Please note that all values here are machine-learned estimates of the indicated method's results, not actual calculations or measurements. Some random noise has been added.

ML-r²SCAN predicts the interfacial segregation energy for the ZrMo2 (relaxed from COD 1522745)/Si(110) heterointerface hosting the Sb-on-Si substitution (remark: an idealized interface) to be -1.39 eV.
We consider In on Si(110) with interstitial S at the interface (remark: an idealized interface), for which the ML-r²SCAN segregation energy (negative when the best interface site is more stable than a site inside the semiconductor) is -3.5 eV.
At the ML-r²SCAN level, the dopant segregation energy for a-Hf0.6Mg0.4O1.6 on Si(001) with a single Nb interstitial at the interface (remark: an idealized interface; a learned potential made the glass) is 0.1 eV.
The ML-r²SCAN data give the interfacial dopant segregation energy for ScGe on Si(001) with In on the Si sublattice at the interface (remark: an idealized interface) as -1.1 eV.
Our ML-r²SCAN estimate of the dopant segregation energy (best interface site relative to the semiconductor interior, negative if the interface is preferred) for the Pd2Ge/Si(111) interface with the Be_Si substitutional defect (remark: an idealized interface) is -1.36 eV.
Turning to Te occupying one Si site at the interface of Ti2AlN (MAX phase) on Si(110) (remark: an idealized interface), the ML-r²SCAN bulk-to-interface segregation energy amounts to about -1.9 eV.
For the segregation energy of As occupying one Si site at the interface that Si(110) forms with Hf2Au (remark: an idealized interface), ML-r²SCAN yields -0.7 eV.
Result for C occupying one Si site at an interface site in the Zr3In (relaxed from COD 1539279)/Si(001) stack (remark: an idealized interface), ML-r²SCAN level, segregation energy (best interface site versus semiconductor bulk, negative values favour pile-up): about -1.7 eV.
Question: For the Mo interstitial at the interface of Zr2Si on Ge(111) (remark: an idealized interface), what is the interfacial segregation energy in ML-r²SCAN? Answer: -3.7 eV.
